ML-HSE06 on a learned potential's paths gives vacancy-mediated Cd self-diffusion in FrNaCdSe3 (space group I-4m2, #119) (ion charge: 1, path: the easiest) a migration energy ΔE_m of 0.79 eV.
ML-HSE06 on a learned potential's paths gives vacancy-mediated O self-diffusion in AsO2 (space group C2/c, #15) (ion charge: -2, path: the easiest) a migration energy ΔE_m of 0.69 eV.
ML-r2SCAN on a learned potential's paths gives Ge migration by the vacancy mechanism in Sc5Ge6 (space group Cmmm) (path: the easiest) a migration energy ΔE_m of 0.47 eV.
ML-HSE06 on a learned potential's paths gives vacancy-mediated Ba self-diffusion in BaTe (space group F-43m, #216) (ion charge: 2, path: the easiest) a migration energy ΔE_m of 0.62 eV.
ML-HSE06 on a learned potential's paths gives O migration by the interstitial mechanism in CsErO2 (space group P63/mmc) (path: the easiest) a migration energy ΔE_m of 0.67 eV.
ML-r2SCAN+U on a learned potential's paths predicts that vacancy-mediated Ge self-diffusion in GeV2O4F2 (space group Pnma, #62) (ion charge: 1, path: the easiest) has a migration energy ΔE_m of 1.80 eV.
ML-r2SCAN on a learned potential's paths predicts that F_i migration in Rb2CuRhF6 (space group Fm-3m, #225) (ion charge: -1, path: the easiest) has a migration energy ΔE_m of 0.28 eV.
ML-r2SCAN on a learned potential's paths gives Cu_i migration in Cu3InAl2 (space group P4/mmm, #123) (path: the easiest) a migration energy ΔE_m of 0.18 eV.
ML-r2SCAN on a learned potential's paths predicts that S_i migration in VS (space group I4_1md, #109) (path: the easiest) has a migration energy ΔE_m of 0.51 eV.
ML-r2SCAN on a learned potential's paths gives F_i migration in BaF2 (space group Fm-3m, #225) (ion charge: -1, path: the easiest) a migration energy ΔE_m of 0.58 eV.
ML-r2SCAN on a learned potential's paths predicts that Ni_i migration in Mg2Ni3Si Laves phase (path: the easiest) has a migration energy ΔE_m of 0.42 eV.
ML-r2SCAN on a learned potential's paths predicts that vacancy-mediated In self-diffusion in In8SbAs7 (space group F-43m, #216) (ion charge: 3, path: the easiest) has a migration energy ΔE_m of 1.64 eV.
ML-HSE06 on a learned potential's paths predicts that Ge_i migration in RhInGe (space group F-43m, #216) (path: the easiest) has a migration energy ΔE_m of 0.58 eV.
ML-HSE06 on a learned potential's paths gives Li_i migration in Li5ScO4 (space group Pbca, #61) (ion charge: 2, path: the easiest) a migration energy ΔE_m of 0.55 eV.
ML-r2SCAN on a learned potential's paths predicts that O_i migration in Sr2AlZrO6 (space group Fm-3m, #225) (path: the easiest) has a migration energy ΔE_m of 0.93 eV.
ML-r2SCAN on a learned potential's paths predicts that vacancy-mediated Pd self-diffusion in Ba5Pd2Bi (space group I4/mcm, #140) (path: the easiest) has a migration energy ΔE_m of 1.23 eV.
ML-r2SCAN+U on a learned potential's paths predicts that vacancy-mediated Cu self-diffusion in BaCu14O8 (space group Pban, #50) (ion charge: 3, path: the easiest) has a migration energy ΔE_m of 0.42 eV.
ML-r2SCAN on a learned potential's paths gives O_i migration in NiInAlO4 (space group Imma, #74) (ion charge: -2, path: the easiest) a migration energy ΔE_m of 0.58 eV.
ML-r2SCAN on a learned potential's paths gives vacancy-mediated Sr self-diffusion in Sr2Mg3O5 (space group Cmmm, #65) (ion charge: 2, path: the easiest) a migration energy ΔE_m of 1.57 eV.
ML-r2SCAN on a learned potential's paths predicts that Cd_i migration in B1 CdO (ion charge: 2, path: the easiest) has a migration energy ΔE_m of 0.02 eV.
ML-r2SCAN on a learned potential's paths predicts that vacancy-mediated O self-diffusion in MgFe5V6O24 (space group P-1, #2) (ion charge: -2, path: the easiest) has a migration energy ΔE_m of 0.86 eV.
ML-r2SCAN on a learned potential's paths gives Cu migration by the vacancy mechanism in BaCu2Te2 (space group I4/mmm) (charge: 1, path: the easiest) a migration energy ΔE_m of 0.50 eV.
ML-r2SCAN on a learned potential's paths gives vacancy-mediated N self-diffusion in TiBN2 (space group C2/c, #15) (path: the easiest) a migration energy ΔE_m of 2.34 eV.
ML-HSE06 on a learned potential's paths predicts that Ca migration by the interstitial mechanism in Ca3Ga2O6 (space group I4/mmm) (charge: 2, path: the easiest) has a migration energy ΔE_m of 0.45 eV.
ML-r2SCAN on a learned potential's paths gives Au_i migration in Sr2AuCdSnBi (space group P4, #75) (path: the easiest) a migration energy ΔE_m of 0.37 eV.
ML-HSE06 on a learned potential's paths gives vacancy-mediated Sc self-diffusion in BaSc2Se4 (space group Cmcm, #63) (ion charge: 1, path: the easiest) a migration energy ΔE_m of 1.25 eV.
ML-r2SCAN on a learned potential's paths gives N migration by the interstitial mechanism in C14H26N2O8 (space group C2) (charge: 3, path: the easiest) a migration energy ΔE_m of 0.68 eV.
ML-HSE06 on a learned potential's paths gives In_i migration in Cs3InAs2 (space group Pbca, #61) (ion charge: 3, path: the easiest) a migration energy ΔE_m of 0.45 eV.
ML-r2SCAN on a learned potential's paths gives O_i migration in Sr3Mn2O7 (space group Ccce, #68) (path: the easiest) a migration energy ΔE_m of 1.14 eV.
ML-r2SCAN on a learned potential's paths gives vacancy-mediated N self-diffusion in Ti7TaN8 (space group Fm-3m, #225) (path: the easiest) a migration energy ΔE_m of 3.33 eV.
ML-r2SCAN on a learned potential's paths gives vacancy-mediated N self-diffusion in epsilon-TaN (space group P-62m, #189) (path: the easiest) a migration energy ΔE_m of 3.71 eV.
ML-HSE06 on a learned potential's paths predicts that Al_i migration in BiAl3Te6 (space group P-1, #2) (ion charge: 1, path: the easiest) has a migration energy ΔE_m of 0.76 eV.